Machine-learning estimates for real and hypothetical materials

## C5H16IrN2O4 (space group P-1)
ML-r2SCAN + SOC results
spin splitting Δ$_{CB}$: 0.0 meV

## LaAc$_{2}$H$_{3}$S$_{2}$O (space group P1, triclinic)
ML-r2SCAN + SOC results
spin splitting Δ$_{CB}$: 0.1 meV

## Pb$_{2}$Sn$_{2}$LaNa$_{4}$Se$_{9}$ (space group P$\bar{1}$, triclinic)
ML-r2SCAN + SOC results
spin splitting Δ$_{CB}$: 0.0 meV

## C$_{22}$H$_{12}$F$_{8}$As$_{6}$NiO$_{2}$ (space group P$\bar{1}$, triclinic)
ML-r2SCAN + SOC results
spin splitting Δ$_{CB}$: 0.0 meV

## RaGa2O4 (space group Cc)
ML-r2SCAN + SOC results
spin splitting Δ$_{CB}$: 0.1 meV

## C$_{13}$H$_{11}$BrN$_{2}$O (space group P$\bar{1}$, triclinic)
ML-r2SCAN + SOC results
spin splitting Δ$_{CB}$: 0.0 meV

## Rb$_{3}$K$_{2}$As$_{5}$O$_{15}$ (space group P2, monoclinic)
ML-r2SCAN + SOC results
spin splitting Δ$_{CB}$: 0.0 meV

## TiCs$_{2}$SeS$_{2}$ (space group Pc, monoclinic)
ML-r2SCAN + SOC results
spin splitting Δ$_{CB}$: 0.0 meV

## Fr$_{4}$SiSe$_{4}$ (space group P4$_{2}$/nmc, tetragonal)
ML-r2SCAN + SOC results
spin splitting Δ$_{CB}$: 0.0 meV

## CdSr(SeO3)2 (space group P21/c)
ML-r2SCAN + SOC results
spin splitting Δ$_{CB}$: 0.0 meV

## CrNa$_{4}$O$_{5}$ (space group C2/c, monoclinic)
ML-r2SCAN + SOC results
spin splitting Δ$_{CB}$: 0.0 meV

## NdY3GeSb2S10 (space group P21/m)
ML-r2SCAN + SOC results
spin splitting Δ$_{CB}$: 0.0 meV

## hexagonal FrLiAg2Br4 (space group P-6c2, #188)
ML-r2SCAN + SOC results
spin splitting Δ$_{CB}$: 0.0 meV

## Se$_{10}$H$_{10}$OSb (space group P$\bar{1}$, triclinic)
ML-r2SCAN + SOC results
spin splitting Δ$_{CB}$: 0.0 meV

## H$_{3}$O$_{4}$Br (space group Pna2$_{1}$, orthorhombic)
ML-r2SCAN + SOC results
spin splitting Δ$_{CB}$: 0.3 meV

## HfMgBa$_{2}$Se$_{5}$ (space group Cmc2$_{1}$, orthorhombic)
ML-r2SCAN + SOC results
spin splitting Δ$_{CB}$: 0.1 meV